Surrogate-model predictions

compound; method; ideal work of separation [J/m²]
tetragonal PtS(110)/wurtz-stannite Cu₂CdSiS₄(110) stack; ML-predicted r²SCAN+rVV10; 0.88